Estimates, from a fitted model

# ML-estimated formation enthalpy [eV/atom]; ML-estimated hardness [GPa]; ML-estimated bulk modulus [GPa]; ML-estimated melting point T_m [K]; ML-estimated average volume per atom [Å³]
calcium peroxide: -2.26, 4.6, 109, 1671, 12.15
Pr6Nb4MoO22: -3.29, 5.8, 125, 1961, 13.73
CsZrCdF7: -3.40, 2.1, 34.6, 1086, 16.68
GdCoO3: -2.59, 11, 177, 2041, 10.54
TaDy2BiO7: -3.09, 6.5, 140, 2035, 13.69
BaNaGe3PO10: -2.40, 5.6, 81, 1397, 13.77
Tm3N7 (space group Cmmm): -0.98, 11, 146, 1701, 11.80
Na8O: -0.43, 0.30, 10.3, 492, 31.9
TlAs: 0.00, 1.3, 49.3, 714, 28.5
Sr2HfO4: -3.54, 7.0, 129, 2649, 14.94
Lu3Dy5O12: -3.88, 9, 149, 2586, 14.62
KBaN (space group Pnma): -0.34, 1.9, 30.8, 917, 26.5
MnF: -2.09, 3.4, 72, 1361, 13.41
YbIrBr6: -1.19, 1.2, 15.3, 800, 29.6
YLuO3: -3.92, 9, 158, 2587, 13.97
MgAl2: -0.04, 1.9, 62, 984, 18.66